At the ML-r2SCAN+rVV10 level, amorphous Ag18Sb6Te76 (remark: a learned potential made the glass) shows a tensile modulus of 28 GPa.